Surrogate-model predictions

formula  theory  remark  work of separation [J/m^2]
P42/mnm IrO2(101) on P-31m Ta2N(0001)  surrogate r2SCAN+rVV10  -  6.3
cubic PtP$_{2}$(110) on top of hexagonal WSe$_{2}$(0001)  surrogate r2SCAN+rVV10  -  0.4
hexagonal Cd(0001) on top of tetragonal Ba$_{2}$SnO$_{4}$(001)  surrogate r2SCAN+rVV10  this method failed a lab check: work of separation  0.6
cubic TbTe(100) on top of orthorhombic FeAl$_{6}$(100)  surrogate r2SCAN+rVV10  -  1.1
rhombohedral InBO$_{3}$(10-14) on top of orthorhombic K$_{2}$S$_{3}$(100)  surrogate r2SCAN+rVV10  -  0.8
Cmcm LaRh(001) on P-3m1 MgBr2(0001)  surrogate r2SCAN+rVV10  this method failed a lab check: work of separation  0.3
rhombohedral Bi$_{2}$Te$_{3}$(0001) on top of cubic AlP(111)A  surrogate r2SCAN+rVV10  -  0.7
Pmmn Ag3Sn(100) on P-3m1 Ba3MgNb2O9(0001)  surrogate r2SCAN+rVV10  this method failed a lab check: work of separation  1
cubic LiGa(110) on top of monoclinic Nb$_{2}$Se$_{3}$(10-1)  surrogate r2SCAN+rVV10  -  0.8
hexagonal La$_{10}$Si$_{8}$O$_{3}$(10-10) on top of rhombohedral RhF$_{3}$(01-12)  surrogate r2SCAN+rVV10  this method failed a lab check: work of separation  3.3
orthorhombic BaGeO$_{3}$(001) on top of orthorhombic TaVO$_{5}$(100)  surrogate r2SCAN+rVV10  -  0.3
Sc(0001) on ZrO$_{2}$(100) (polar orthorhombic hafnia type)  surrogate r2SCAN+rVV10  this method failed a lab check: a work of adhesion's change between two substrates  2.7
orthorhombic Pd$_{2}$B(110) on top of orthorhombic PtGe$_{2}$(010)  surrogate r2SCAN+rVV10  -  2
cubic LiI(111) on top of SiO$_{2}$(101) [P4$_{1}$2$_{1}$2]  surrogate r2SCAN+rVV10  -  1.4
Fm-3m Au(100) on Fm-3m KH(110)  surrogate r2SCAN+rVV10  this method failed a lab check: work of separation  1.1
tetragonal In(001) on top of rhombohedral Ga$_{3}$PO$_{7}$(11-20)  surrogate r2SCAN+rVV10  this method failed a lab check: work of separation  1.5
cubic CuS$_{2}$(110) on top of orthorhombic LaLuO$_{3}$(001)  surrogate r2SCAN+rVV10  this method failed a lab check: work of separation  1.5
Ir(001) on C-terminated tungsten carbide-type WC(0001)  surrogate r2SCAN+rVV10  this method has passed no lab check, and failed one on pairs that react  6.1
P6/mmm MgB2(10-10) on C2/m CoGe(001)  surrogate r2SCAN+rVV10  -  4.1
tetragonal TiH$_{2}$(101) on top of hexagonal Tl(10-11)  surrogate r2SCAN+rVV10  -  0.9
cubic NbN(100) on top of hexagonal HfB$_{2}$(10-11)  surrogate r2SCAN+rVV10  -  3
hexagonal V$_{2}$AlC(0001) on top of orthorhombic NiB(010)  surrogate r2SCAN+rVV10  -  4.6
P63mc KSnAs(10-10) on Pm-3m CsBr(110)  surrogate r2SCAN+rVV10  -  0.3
cubic YbIn(110) on top of cubic Pb(100)  surrogate r2SCAN+rVV10  -  1.2
tetragonal CuInSe$_{2}$(110) on top of orthorhombic Si$_{2}$CN$_{4}$(100)  surrogate r2SCAN+rVV10  -  0.6
Cmcm CaAg(010) on Fm-3m Li3Sb(110)  surrogate r2SCAN+rVV10  this method failed a lab check: work of separation  1
hexagonal TaGe$_{2}$(0001) on top of cubic ThSe(100)  surrogate r2SCAN+rVV10  -  2
hexagonal Mg(0001) on top of triclinic CaGe$_{2}$O$_{5}$(010)  surrogate r2SCAN+rVV10  this method failed a lab check: work of separation  0.8
Pm-3m Ca3PN(110) on Pna21 BeSiN2(010)  surrogate r2SCAN+rVV10  -  1.1
hexagonal Tm(0001) on top of rhombohedral KNdS$_{2}$(10-11)  surrogate r2SCAN+rVV10  this method failed a lab check: work of separation  1.2
cubic FeNi$_{3}$(111) on top of hexagonal C(0001)  surrogate r2SCAN+rVV10  -  0.6
Pm-3m Pd3Sn(110) on Pm-3m NbIr3(111)  surrogate r2SCAN+rVV10  -  3.8